Q: What does ML-r2SCAN+rVV10 give for C12H10Cl2LaNaO5 (space group #2)?
A: The elastic constant (C13) is 15 GPa.